formula; symmetry; functional; result
LaMg₂Cu₂; No. 227; ML-DFT (r2SCAN); plasma frequency ωp 3.94 eV
ZrWFe2; Fm-3m; ML-DFT (r2SCAN); plasma frequency ωp 4.27 eV
SrW12B6; Fmmm; ML-DFT (r2SCAN); plasma frequency ωp 3.36 eV
Mg₃ZrZn₄; No. 123; ML-DFT (r2SCAN); plasma frequency ωp 4.91 eV
Pt4ZnB; Immm; ML-DFT (r2SCAN); plasma frequency ωp 5.00 eV
MnCo₃Si₈; No. 123; ML-DFT (r2SCAN); plasma frequency ωp 3.96 eV
Ba2Sr7; P-3m1; ML-DFT (r2SCAN); plasma frequency ωp 1.64 eV
CaY₃₃Ta₃₅As₆; No. 87; ML-r2SCAN+rVV10; plasma frequency ωp 1.76 eV
Hf₂Ta₃Ti₃As₄C₄; No. 164; ML-DFT (r2SCAN); plasma frequency ωp 3.09 eV
In₃Pd₃Pt₂; No. 189; ML-DFT (r2SCAN); plasma frequency ωp 5.06 eV
Pt₄Bi; No. 74; ML-DFT (r2SCAN); plasma frequency ωp 3.13 eV
Pr3In3Mo3N7; R-3m; ML-DFT (r2SCAN); r2SCAN plasma frequency 2.47 eV